Source of all values: a machine-learned model estimating the named method's output, not calculations or measurements. Some random noise has been added.

In this work, the defect binding energy (pair and separate parts all uncharged, positive means bound) for silicon containing substitutional Se and a single Ca atom replacing Si as nearest neighbours at the ML-estimated HSE06 level is 2.9 eV.
The ML-estimated HSE06 value of the pair stabilization energy (energy saved by combining two neutral defects into a neutral complex) for a substitutional Br atom adjacent to the Si-on-Ge substitution in Ge is about 0.4 eV.
System: the vacancy-dopant cluster B2Sb2V in Ge; functional: ML-estimated HSE06; total association energy (energy released when the vacancy and all dopants come together, all species neutral): about 3.2 eV.
If ML-estimated HSE06 is used for SiGe (F-43m) containing H at an interstitial site and Ru at a site normally held by Ge as nearest neighbours, the resulting pair binding strength (energy by which the neutral pair lies below its separate neutral constituents) is 1.9 eV.
In the ML-estimated HSE06 description of a vacancy with one C and three In on neighbouring lattice sites in Si, the total binding energy (fully separated minus clustered, neutral charge states throughout) is 5.16 eV.
As for the Nb interstitial and Ba occupying one Ge site side by side in SiGe, ordered as zinc blende (the real alloy is random), the binding energy (drop in energy from two distant neutral defects to one neutral pair) with ML-estimated HSE06 comes out at about 2.0 eV.
Q: What is the ML-estimated HSE06 pair stabilization energy (energy saved by combining two neutral defects into a neutral complex) for an interstitial Sc atom paired with the Pt_i defect at nearest-neighbour distance in SiGe? A: 1.2 eV.
The sequential binding energy (energy with which the preformed neutral cluster holds one further neutral interstitial) that ML-estimated HSE06 assigns to the defect in germanium made by adding the Ru interstitial to a single C4V defect is 2.77 eV.
In the ML-estimated HSE06 description of a defect pair in SiGe (F-43m) with a single Fe interstitial next to Cu occupying one Ge site (remark: all defects neutral), the defect-defect binding energy is about 1.7 eV.
Modelling the Ru_i defect paired with Li on the Si sublattice at nearest-neighbour distance in SiGe, ordered as zinc blende (the real alloy is random) with ML-estimated HSE06, one finds that the binding energy (separated minus paired, all defects neutral) is 2.66 eV.
System: Mo on a host lattice site paired with substitutional Hf on the Ge site at nearest-neighbour distance in Ge; functional: ML-estimated HSE06; binding energy (neutral pair relative to its separate neutral parts, positive if bound): about 1.7 eV.
Property: binding energy (neutral pair relative to its separate neutral parts, positive if bound); system: Si (Fd-3m) with the Nb_Si substitutional defect sitting right next to one B atom in an interstitial position; ML-estimated HSE06 value: about 1.9 eV.
Q: What is the ML-estimated HSE06 neutral-state binding energy for substitutional La on the Si site with Mn substituting for Ge as its nearest neighbour in SiGe? A: about 1.4 eV.
Method: ML-estimated HSE06; property: pair binding strength (energy by which the neutral pair lies below its separate neutral constituents); structure: the Li_Ge substitutional defect and substitutional Sb on the Ge site in adjacent positions in the SiGe, ordered as zinc blende (the real alloy is random) lattice; value: about 1.2 eV.
ML-estimated HSE06 | an extra Ru atom between lattice sites and Mn on the Si sublattice side by side in silicon | pairing energy (isolated neutral defects minus neutral pair, positive if bound) | 2.2 eV
